orthorhombic Y3Ru3Ga8 in Immm, orthorhombic by ML-DFT (r2SCAN) → rms Fermi velocity 3.23 ×10⁵ m/s